Estimated by a model fitted to DFT

{"formula": "monoclinic zirconium dioxide", "sg": "P21/c", "case": "Cu–Na defect pair (Cu_i–Na_i)", "xc": "ML-predicted HSE06", "remark": "shallow levels aren't counted", "transition level above valence band (+3/+2) [eV]": 2.13}
{"formula": "monoclinic hafnia", "sg": "P21/c", "case": "defect pair of interstitial Hf and the vanadium interstitial", "xc": "ML-estimated HSE06", "remark": "shallow levels aren't counted", "transition level above valence band (+2/+1) [eV]": 4.15}